Machine-learning estimates, not calculations

Formula, Functional, Remark, Work of separation [J/m²]
SrPd2(100) on top of KH(100), ML-r2SCAN+rVV10, this method failed a lab check: work of separation, 1.12
KO(110) on top of MgO2H2(0001), ML-r2SCAN+rVV10, -, 0.51